Learned estimates of DFT results for known or invented materials (not calculations)

| crystal | functional | interface energy E_int [J/m^2] |
|---|---|---|
| OsO2/AlGaN2(0001) | ML-r²SCAN | -2.18 |
| ZrNi2Si2/4H-SiC(000-1) | ML-r²SCAN | 1.65 |
| Hf3Ge2/Ga2AsP(001) | ML-r²SCAN | 0.42 |
| PtIn2 on GaP(110) | ML-r²SCAN | 1.08 |
| Ti3Pt5/Si(111), with interfacial S | ML-r²SCAN | 0.16 |
| Y3Ge5 on c-BN(001) | ML-r²SCAN | 3.16 |
| Ca5Ge3/AlSb(001) | ML-r²SCAN | -0.43 |
| Ta3Sn on 3C-SiC(001) | ML-r²SCAN | 1.81 |
| Rh2Sb/SiGe(110) | ML-r²SCAN | -0.60 |
| TaB2/O-terminated diamond(110) | ML-r²SCAN | -2.10 |
| Rh2Sn on AlN(10-10) | ML-r²SCAN | 2.25 |
| LaGa2/GaP(110) | ML-r²SCAN | 0.47 |